Approximate values: calculated results with some random noise added.

Approximate DFT-r2SCAN unrelaxed work of separation for crystalline HfTiC$_{2}$/amorphous zirconia, with 2 interfacial O atoms per nm² (remark: a learned potential made the glass): about 4.32 J/m².
At the approximate DFT-r2SCAN level, the unrelaxed work of separation for crystalline HfZr/amorphous zirconia, with 7 interfacial O atoms per nm² (remark: a learned potential made the glass) is about 3.1 J/m².
The approximate r²SCAN+rVV10 value of the unrelaxed work of separation for 1L tungsten diselenide supported on gold(100) is about 0.69 J/m².
Our approximate DFT-r2SCAN estimate of the unrelaxed work of separation for crystalline molybdenum mononitride/amorphous hafnium oxide, with 7 interfacial O atoms per nm² (remark: a learned potential made the glass) is about 3.12 J/m².
